# Predictions of a model fitted to DFT for known or invented materials

[ML-r2SCAN meta-GGA] HgMo6 (102) (space group P4/nmm): meta-GGA (r2SCAN) adsorption energy for *H = -0.94 eV
[ML-r2SCAN+rVV10 with HSE06 band edges] Pbcn Mo2C(010) on F-43m BP(110) (remark: this method failed a lab check): electron injection barrier = 1.36 eV